# Neural-network predictions for known or invented materials (not calculations)

B4TaTi (#71) by ML-DFT (PBEsol) => ρ(300 K) 6.3 μΩ-cm